These calculated values have been blurred a little, so none is exact

Task: estimate the approximate HSE06 result for a single Mo atom replacing In paired with a single F interstitial at nearest-neighbour distance in bixbyite In2O3 (Ia-3) (remark: Mo_In–F_i(+2) is lower with its parts further apart; F_i can rearrange into a lower defect).
Answer: reaction energy gain for Mo_In(+3) + F_i(-1) → Mo_In–F_i(+2) 0.96 eV

Task: estimate the approximate HSE06 result for a complex of a vacancy left by a missing In atom and a single Se atom replacing P at nearest-neighbour separation in zinc-blende InP (remark: Se_P–v_In(+1) can rearrange into a lower defect; Se_P–v_In can rearrange into a lower defect).
Answer: transition level below conduction band (+1/0) 0.66 eV

Q: What does approximate r2SCAN give for the +1 state of diffusing W interstitials in zinc-blende CdTe (unpaired electrons: 3) (remark: The search reached its limit of time before it had tried every likely hop, so a lower path is likelier than usual; If the spin changes on the way, to 5 unpaired electrons, the barrier in r2SCAN could be as low as 0.75 eV)?
A: The kinetic barrier to long-range diffusion (in all three dimensions) is 0.54 eV.

Task: estimate the approximate HSE06 result for S on N's site next to Zn on Al's site in wurtzite AlN.
Answer: binding energy in the neutral charge state 5.87 eV

Q: What does approximate HSE06 give for a magnesium atom occupying a gallium site paired with a gallium vacancy in ZB GaAs (remark: Mg_Ga–v_Ga(0) can rearrange into a lower defect; the host may rearrange around Mg_Ga–v_Ga(0); Mg_Ga–v_Ga can rearrange into a lower defect)?
A: The 0/-2 level relative to the VBM is 0.65 eV.

Q: What does approximate HSE06 give for the first-neighbour pair formed by Ga substituting for Si and one Li atom in an interstitial position in alpha-quartz SiO2 (P3221) (remark: Ga_Si–Li_i(-2) can rearrange into a lower defect; the host may rearrange around Ga_Si–Li_i(-2); some electrons of Ga_Si–Li_i(-2) may be the host's own; Ga_Si–Li_i can rearrange into a lower defect; the host may rearrange around Li_i(-1))?
A: The pair binding energy (Ga_Si(-1) + Li_i(-1) → Ga_Si–Li_i(-2)) is 0.37 eV.

Task: estimate the approximate HSE06 result for a complex of lithium substituting for zinc and a tin atom occupying a gallium site in InGaZnO4 (P2/m) (an ordered alloy).
Answer: binding energy of the pair in charge state +1 0.28 eV

Q: What does approximate HSE06 give for one C atom in place of a host N atom directly beside the N-on-O substitution in Si2N2O (Cmc21)?
A: The binding energy (positive if they attract) (C_N(-1) + N_O(-1) → C_N–N_O(-2)) is -0.56 eV.

Task: estimate the approximate r2SCAN result for the interstitial B atom in WC-type TaN.
Answer: rate-limiting migration barrier (within the (0 0 1) plane) 0.92 eV

Task: estimate the approximate HSE06 result for an iron atom occupying a gallium site beside calcium at a gallium site in β-Ga2O3.
Answer: binding energy (positive if they attract) (Ca_Ga(-1) + Fe_Ga(0) → Ca_Ga–Fe_Ga(-1)) 0.09 eV

Q: What does approximate HSE06 give for Ge substituting for Y next to a single Y vacancy in bixbyite Y2O3 (remark: the host may rearrange around Ge_Y–v_Y(+1))?
A: The binding energy (positive if they attract) (Ge_Y(+1) + v_Y(0) → Ge_Y–v_Y(+1)) is 1.09 eV.

Q: What does approximate HSE06 give for a Ga atom occupying a Sn site next to the Sn vacancy in α-SnO (P4/nmm)?
A: The binding energy for Ga_Sn(+1) + v_Sn(-2) → Ga_Sn–v_Sn(-1) is 0.81 eV.

Q: What does approximate HSE06 give for the nearest-neighbour configuration of the Li interstitial and Li occupying one Ga site in wurtzite GaN?
A: The ε(0/-1) referenced to the valence band edge is 0.73 eV.

Q: What does approximate HSE06 give for a complex of substitutional C on the O sublattice and substitutional Lu on the Hf sublattice in monoclinic HfO2 (P21/c) (remark: the host may rearrange around C_O–Lu_Hf(+5); C_O–Lu_Hf(+5) may not be converged)?
A: The transition level for +5/+3 relative to the VBM is 2.05 eV.

Task: estimate the approximate HSE06 result for B on the Si site next to P on the Si site in diamond cubic Si (Fd-3m).
Answer: Fermi-level-dependent binding energy at the conduction band's bottom 0.22 eV

Task: estimate the approximate HSE06 result for a single Cu vacancy and H at an interstitial site side by side in cuprite Cu2O.
Answer: fixed-charge binding energy for v_Cu(-1) + H_i(+1) → v_Cu–H_i(0) 2.53 eV